Task: estimate the ML-r2SCAN+rVV10 result for ordered Mg<sub>0.75</sub>Hg<sub>0.25</sub>Te (space group I4/mmm).
Answer: Debye temperature θ<sub>D</sub> from the average phonon frequency 214 K

Task: estimate the ML-r2SCAN result for ordered BaI<sub>2.5</sub>Cl<sub>2.5</sub> (space group C2).
Answer: Debye temperature θ<sub>D</sub> from the average phonon frequency 199 K